Surrogate-model predictions.

At the ML-r²SCAN+U level, Se3SnTc2O9 in Cc shows a predicted band gap of 1.08 eV.
According to ML-r²SCAN+rVV10, In3NaRb2Te6 in P-3m1 (remark: without LO-TO splitting) has a highest zone-center phonon frequency of 185 cm⁻¹.
At the ML-r2SCAN level, Sn4CrV in P21/c shows a predicted band gap of 0.00 eV.
At the ML-r²SCAN+rVV10 with HSE06 band edges level, Ti2AlC (0001) [P63/mmc]/MgCN2 (01-12) [R-3m] (remark: this method failed a lab check) shows an electron barrier of 1.50 eV.
At the ML-HSE06 on a learned potential's paths level, silver vacancy (v(Ag)) diffusion in Cu2SiAg2SnS5 in P212121 (ion charge: 1, path: the easiest) shows a migration barrier of 0.36 eV.
At the ML-r²SCAN with HSE06's shift level, melt-quenched amorphous La0.46Al0.23Hf0.21Si0.1O1.66 (remark: a learned potential made the glass; this method failed a lab check) shows a predicted Tauc gap of 5.71 eV.
At the ML-HSE06 level, Rb2Hf3O8 in C2/m shows a static dielectric constant of 10.0.
At the ML-r²SCAN+rVV10 level, the SiSe2 (010) [Ibam]/BaSrTi2O6 (100) [I4mm] [perovskite (110)] interface, lattice match 3 (remark: this method failed a lab check) shows a work of separation of 0.28 J/m².